{"formula": "Mg4Nb2O9", "sg": "P-3c1", "case": "Zr on Mg's site", "xc": "ML-r2SCAN with HSE06 band edges", "remark": "further charges may be stable", "(+/0) CTL above the VBM [eV]": 4.35}
{"formula": "CuRuS(AsS4)", "sg": "P-1", "xc": "ML-r²SCAN", "K_0 [GPa]": 61}
{"formula": "Mg4Ta2SO8", "sg": "Pca21", "xc": "ML-r²SCAN", "ΔE_f [eV/atom]": -2.89}
{"formula": "WH2", "sg": "Fm-3m", "xc": "ML-r²SCAN", "resistivity ρ at 300 K [μΩ cm]": 21.2}
{"formula": "Zr2Ge", "sg": "I4/mmm", "xc": "ML-r²SCAN", "ΔE_f [eV/atom]": -0.72}
{"formula": "P42/mnm SnO2(100) on C2/m SrBi2O4(100)", "xc": "ML-r2SCAN+rVV10", "remark": "this method failed a lab check", "work of separation W_sep [J m⁻²]": 0.44}
{"formula": "PrAgO3", "sg": "R-3c", "xc": "ML-r2SCAN+U", "K_0 [GPa]": 140}
{"formula": "Tb4N2Te3", "sg": "C2/m", "case": "at 300 K", "xc": "ML-r²SCAN", "monoisotopic lattice thermal conductivity [W/(m·K)]": 2.88}